ML-HSE06 predicts that RbNa7Th4C4O20 (No. 2) has an estimated bandgap of 5.68 eV.
ML-HSE06 gives CaHfTiBi4 (No. 204) an estimated bandgap of 0.00 eV.